Neural-network predictions for real and hypothetical materials (not first-principles results):

ML-r2SCAN+rVV10 run on cubic lanthanum zirconate (110)/orthorhombic scandium digermanide (010) (remark: this method failed a lab check) finished: work of interfacial separation = 1.1 J/m^2
ML-r2SCAN+rVV10 run on rhombohedral nickel(II) sulfide (101̄1)/rhombohedral boron (101̄1) (remark: this method failed a lab check) finished: work of interfacial separation = 2.7 J/m^2
ML-r2SCAN+rVV10 run on tetragonal strontium bromide (110)/monoclinic indium niobate (110) (remark: this method failed a lab check) finished: work of interfacial separation = 0.7 J/m^2
ML-r2SCAN+rVV10 run on cubic LaPd₃ (110)/hexagonal molybdenum ditelluride (0001) (remark: this method failed a lab check) finished: work of interfacial separation = 1.2 J/m^2
ML-r2SCAN+rVV10 run on cubic hafnium oxide (111)/orthorhombic AlGaN₂ (100) [wurtzite (11-20)] (remark: this method failed a lab check) finished: work of interfacial separation = 2.3 J/m^2
ML-r2SCAN+rVV10 run on cubic rhodium (111)/trigonal tantalum hemicarbide (0001) (remark: this method failed a lab check) finished: work of interfacial separation = 6.4 J/m^2
ML-r2SCAN+rVV10 run on rhombohedral RbNdSe₂ (101̄1)/cubic magnesium silicide (110) (remark: this method failed a lab check) finished: work of interfacial separation = 0.6 J/m^2
ML-r2SCAN+rVV10 run on rhombohedral CaGa₂As₂ (101̄4)/tetragonal gold(I) iodide (001) (remark: this method failed a lab check) finished: work of interfacial separation = 0.3 J/m^2
ML-r2SCAN+rVV10 run on rhombohedral TlErS₂ (0001)/tetragonal Ga₂AsP (100) [zincblende (110)] (remark: this method failed a lab check) finished: work of interfacial separation = 0.2 J/m^2
ML-r2SCAN+rVV10 run on cubic platinum (100)/cubic cadmium telluride (110) (remark: this method failed a lab check) finished: work of interfacial separation = 2.1 J/m^2
ML-r2SCAN+rVV10 run on hexagonal gallium nitride (112̄0)/orthorhombic dicalcium silicate (010) (remark: this method failed a lab check) finished: work of interfacial separation = 1.3 J/m^2
ML-r2SCAN+rVV10 run on Fm-3m KCl(100) on Pa-3 RuTe2(110) (remark: this method failed a lab check) finished: work of interfacial separation = 0.2 J/m^2
ML-r2SCAN+rVV10 run on P21/m Ir4Si5(001) on P63/m Nb3Se4(11-20) (remark: this method failed a lab check) finished: work of interfacial separation = 1.5 J/m^2
ML-r2SCAN+rVV10 run on P63/mmc WS2(0001) on R-3m CuInO2(11-20) (remark: this method failed a lab check) finished: work of interfacial separation = 0.5 J/m^2
ML-r2SCAN+rVV10 run on P6222 TaGe2(10-10) on F-43m ZnTe(111)A, fit 3 (remark: this method failed a lab check) finished: work of interfacial separation = 1.3 J/m^2
ML-r2SCAN+rVV10 run on F-43m InP(110) on F-43m ZnSe(110) (remark: this method failed a lab check) finished: work of interfacial separation = 1.4 J/m^2
ML-r2SCAN+rVV10 run on rhombohedral LiPb (101̄1)/cubic osmium monosilicide (100) (remark: this method failed a lab check) finished: work of interfacial separation = 2.3 J/m^2
ML-r2SCAN+rVV10 run on orthorhombic hafnium pentatelluride (010)/hexagonal nickel arsenide (101̄1) (remark: this method failed a lab check) finished: work of interfacial separation = 0.8 J/m^2
ML-r2SCAN+rVV10 run on monoclinic Hf₂Te (001)/orthorhombic antimony trisulfide (100) (remark: this method failed a lab check) finished: work of interfacial separation = 1.0 J/m^2
ML-r2SCAN+rVV10 run on rhombohedral boron suboxide (0001)/tetragonal iridium oxide (110) (remark: this method failed a lab check) finished: work of interfacial separation = 4.3 J/m^2
ML-r2SCAN+rVV10 run on tetragonal zirconia (101)/trigonal neodymium oxide (0001), fit 4 (remark: this method failed a lab check) finished: work of interfacial separation = 2.5 J/m^2
ML-r2SCAN+rVV10 run on R-3m Sb(0001) on P-3m1 NiTe2(0001) (remark: this method failed a lab check) finished: work of interfacial separation = 0.5 J/m^2
ML-r2SCAN+rVV10 run on Fm-3m Al(110) on P63/mmc AgAlO2(11-20) (remark: this method failed a lab check) finished: work of interfacial separation = 2.1 J/m^2
ML-r2SCAN+rVV10 run on titanium disilicide (010) (Cmcm)/monoclinic scandium disilicate (110) (remark: this method failed a lab check) finished: work of interfacial separation = 1.3 J/m^2